Surrogate-model predictions

| crystal | method | remark | work of separation [J/m²] |
|---|---|---|---|
| HoTe(100) on a Cr2AlC(0001) substrate | ML-predicted r2SCAN+rVV10 | - | 2.35 |
| monoclinic MoO2(10-1) on a MgTi2O5(001) substrate | ML-predicted r2SCAN+rVV10 | this method failed a lab check: work of separation | 1.84 |
| SnSe(010) (Cmcm) on a BaZrO3(100) substrate | ML-predicted r2SCAN+rVV10 | - | 0.88 |
| P-3m1 Zr5Te6(10-11) on Fm-3m CsF(100) | ML-predicted r2SCAN+rVV10 | this method failed a lab check: work of separation | 0.38 |